{"formula": "amorphous Zn71La29 oxide", "xc": "ML-r²SCAN+rVV10", "remark": "a learned potential made the glass", "Young's modulus [GPa]": 80}
{"formula": "amorphous Co₈₂Zr₁₁W₇", "xc": "ML-r²SCAN", "remark": "a learned potential made the glass; the modulus is about 15% above a fully relaxed glass's", "Young's modulus [GPa]": 152}
{"formula": "amorphous C63H22N9Si6 at 2.565 g/cm³", "xc": "ML-r²SCAN+rVV10", "remark": "a learned potential made the glass", "Young's modulus [GPa]": 301}
{"formula": "amorphous (TiO₂)₀.₇₁₈(Nb₂O₅)₀.₁₉₉(La₂O₃)₀.₀₈₃", "xc": "ML-r²SCAN+rVV10", "remark": "a learned potential made the glass", "Young's modulus [GPa]": 100}
{"formula": "amorphous Ti₄₄La₄₁Ge₁₅", "xc": "ML-r²SCAN+rVV10", "remark": "a learned potential made the glass", "Young's modulus [GPa]": 47.6}
{"formula": "amorphous Ge61Fe20Zr12Nb7 oxide", "xc": "ML-r²SCAN+rVV10", "remark": "a learned potential made the glass", "Young's modulus [GPa]": 61}
{"formula": "amorphous Sn₂₄Si₂₀Te₁₇Se₃₉", "xc": "ML-r²SCAN+rVV10", "remark": "a learned potential made the glass", "Young's modulus [GPa]": 19.6}
{"formula": "amorphous Ge₁₃Sb₁₆S₇₁", "xc": "ML-r²SCAN+rVV10", "remark": "a learned potential made the glass", "Young's modulus [GPa]": 15.4}
{"formula": "amorphous (HfO₂)₀.₄₅₂(ZrO₂)₀.₄₁₈(Ta₂O₅)₀.₀₇₉(Al₂O₃)₀.₀₅₁", "xc": "ML-r²SCAN+rVV10", "remark": "a learned potential made the glass", "Young's modulus [GPa]": 137}
{"formula": "amorphous Ge₃₇Sb₇Te₁₄Se₄₂", "xc": "ML-r²SCAN+rVV10", "remark": "a learned potential made the glass", "Young's modulus [GPa]": 23.8}
{"formula": "amorphous Al₇Si₂₉S₆₄", "xc": "ML-r²SCAN+rVV10", "remark": "a learned potential made the glass", "Young's modulus [GPa]": 15.1}
{"formula": "amorphous In₄₈Ge₄Si₆Se₄₂", "xc": "ML-r²SCAN+rVV10", "remark": "a learned potential made the glass", "Young's modulus [GPa]": 37.1}
{"formula": "amorphous Ni₈₃Zr₁₂Cu₅", "xc": "ML-r²SCAN", "remark": "a learned potential made the glass; the modulus is about 15% above a fully relaxed glass's", "Young's modulus [GPa]": 123}
{"formula": "amorphous As31Y7Te39S23", "xc": "ML-r²SCAN+rVV10", "remark": "a learned potential made the glass", "Young's modulus [GPa]": 21.1}
{"formula": "amorphous Ni₆₅Ta₁₄P₂₁", "xc": "ML-r²SCAN", "remark": "a learned potential made the glass; the modulus is about 15% above a fully relaxed glass's", "Young's modulus [GPa]": 140}
{"formula": "amorphous Si64B36 oxynitride with 10% N", "xc": "ML-r²SCAN+rVV10", "remark": "a learned potential made the glass", "Young's modulus [GPa]": 57}